Calculated results with some random noise added

| formula | space group | system | method | remark | result |
|---|---|---|---|---|---|
| alpha-quartz GeO₂ | P3₁21, trigonal | germanium vacancy | approximate hybrid DFT (HSE06) | v_Ge can rearrange into a lower defect | transition level (0/2-) above E_v 3.66 eV |
| periclase (MgO) | - | complex of an oxygen vacancy and a gallium atom occupying a magnesium lattice site | approximate hybrid DFT (HSE06) | - | binding energy of the complex ((Ga_{Mg}-V_{O})••• from Ga_{Mg}• + V_{O}••, positive means attraction) -1.3 eV |
| zincblende BN | F4̄3m, cubic | phosphorus interstitial migration, singly positive | approximate hybrid DFT (HSE06) | At the highest saddle the closed shell isn't the lowest electronic state | migration barrier in all three dimensions 3.75 eV |
| o-HfO₂ | Pca2₁, orthorhombic | complex of a zirconium atom occupying a hafnium lattice site and a scandium atom occupying a hafnium lattice site | approximate hybrid DFT (HSE06) | - | donor level (+/0) above E_v 0.38 eV |
| theta-Al₂O₃ | - | complex of hydrogen in an interstitial position and a nitrogen atom occupying an oxygen lattice site | approximate hybrid DFT (HSE06) | - | binding energy of the complex ((N_{O}-Hᵢ)′′ from N_{O}′ + Hᵢ′, positive means attraction) -0.86 eV |
| ZnGaInO₄ | P2/m, monoclinic | complex of hydrogen in an interstitial position and a tin atom occupying a gallium lattice site, ordered alloy | approximate hybrid DFT (HSE06) | - | binding energy of the complex (neutral pair from neutral constituents, positive means attraction) -0.09 eV |
| zincblende AlAs | F4̄3m, cubic | vanadium interstitial migration, doubly positive, unpaired electrons: 3 | approximate DFT (r2SCAN) | - | migration barrier in all three dimensions 2.17 eV |
| α-quartz SiO₂ | - | complex of potassium in an interstitial position and a carbon atom occupying an oxygen lattice site | approximate hybrid DFT (HSE06) | C_O–K_i(+2) may not be converged | double donor level (2+/+) above E_v 1.58 eV |
| tetragonal TiSrO₃ | I4/mcm, tetragonal | indium interstitial migration, triply positive | approximate DFT (r2SCAN) | - | migration barrier in all three dimensions 0.52 eV |
| zincblende CdTe | F4̄3m, cubic | silicon interstitial migration, net charge 0 | approximate DFT (r2SCAN) | - | migration barrier in all three dimensions 0.86 eV |
| β-Si₃N₄ | P6₃/m, hexagonal | phosphorus interstitial migration, singly positive | approximate DFT (r2SCAN) | - | energy barrier for migration along [0 0 1] 0.49 eV |
| orthorhombic YF₃ | Pnma, orthorhombic | molybdenum interstitial migration, doubly positive, unpaired electrons: 2 | approximate hybrid DFT (HSE06) | - | energy barrier for migration along [0 1 0] 1.82 eV |
| monoclinic ZrO₂ | - | complex of a magnesium atom occupying a zirconium lattice site and a magnesium atom occupying a zirconium lattice site | approximate hybrid DFT (HSE06) | the host may rearrange around Mg_Zr–Mg_Zr(0) | binding energy of the complex ((Mg_{Zr}-Mg_{Zr})× from Mg_{Zr}× + Mg_{Zr}×, positive means attraction) 0.98 eV |
| wurtzite AlN | P63mc | interstitial H | approximate hybrid DFT (HSE06) | - | transition level (+/-) above E_v 3.83 eV |
| 3C-GaP | - | complex of an oxygen atom occupying a phosphorus lattice site and a magnesium atom occupying a gallium lattice site | approximate hybrid DFT (HSE06) | - | double acceptor level (-/2-) above E_v 1.6 eV |
| ordered zincblende Si₀.₅Ge₀.₅ | F4̄3m, cubic | hydrogen interstitial migration, singly positive | approximate DFT (r2SCAN) | - | migration barrier in all three dimensions 0.64 eV |